* Co2MnSn (100)/FeNi3 (100) stack: ML-r2SCAN+rVV10 work function of Co2MnSn minus that of FeNi3 -0.53 eV
* magnesium metatitanate (MgTiO3) [R3c], T = 300 K: ML-r2SCAN+U frequency at 90% cumulative lattice thermal conductivity 268 cm-1